Estimates from a network trained on simulations for known or invented materials

Within ML-r2SCAN+rVV10, Mg4Te3S in I-42m (temperature: 300) is found to have an isotropic average of the lattice thermal conductivity tensor at 300 K without isotopic disorder (phonon Boltzmann equation, r2SCAN meta-GGA) of 8.8 W m⁻¹ K⁻¹.

I6KTa (10-1) in No. 15 was studied in ML-r2SCAN+rVV10, where its valence band maximum below the vacuum level equals 6.29 eV.